# Estimates from a network trained on simulations for known or invented materials

Task: estimate the ML-r2SCAN+rVV10 result for orthorhombic Mo$_{2}$C(101) deposited on cubic PrB$_{6}$(111) (remark: this method failed a lab check).
Answer: work of separation 2.99 J/m²